Machine-learning estimates, not calculations

Crystal; Space group; System; Method; Remark; Result
GeO2; -; B_i carrying total charge -1, α-quartz; estimated r2SCAN; -; activation energy for migration 2.21 eV
zinc-blende GaAs; F-43m; complex of one H atom in an interstitial position and the La-on-Ga substitution at nearest-neighbour separation; surrogate HSE06; -; energy released by the reaction La_Ga(0) + H_i(+1) → La_Ga–H_i(+1) 0.36 eV
α-Al2O3; R-3c; Nb substituting for Al paired with Zr on the Al site; estimated HSE06; -; fixed-charge binding energy (q = +2) -0.19 eV
monoclinic ZrO2; -; first-neighbour pair formed by a single Mg atom replacing Zr and Ba occupying one Zr site; ML-estimated HSE06; shallow levels aren't counted; transition level above valence band (0/-2) 1.4 eV
4H-SiC; -; Ga on the Si site paired with Pd substituting for Si; ML-estimated HSE06; shallow levels aren't counted; -2/-3 level, VBM-referenced 2.83 eV
garnet Y3Al5O12; -; +1 state of interstitially diffusing B; surrogate r2SCAN; -; migration barrier 1.19 eV
bulk 2H-WS2; -; Cu on W's site next to Mg on W's site; ML-estimated HSE06; -; binding energy (positive if they attract) (Cu_W(0) + Mg_W(0) → Cu_W–Mg_W(0)) 1.1 eV
In0.5Ga0.5As, with In and Ga in alternate (001) planes (the real alloy is mostly random); -; +4 state of Hf interstitial; ML-r2SCAN; -; diffusion barrier 1.62 eV
SnO2; -; interstitially diffusing Cr in the +2 charge state, rutile; ML-estimated r2SCAN; -; migration barrier 0.82 eV
YF3; Pnma; Be atom at an interstitial site in the +2 charge state, orthorhombic; ML-estimated r2SCAN; -; long-range migration barrier 0.93 eV
fluorite CaF2; -; I on F's site next to Si on Ca's site; estimated HSE06; -; binding energy (positive if they attract) (Fermi level at the conduction band's bottom) 1.78 eV
zinc-blende InP; F-43m; Ga_P substitutional defect and a single Si atom replacing In side by side; ML-estimated HSE06; -; binding energy (positive if they attract) (Ga_P(+1) + Si_In(+1) → Ga_P–Si_In(+2)) 0.2 eV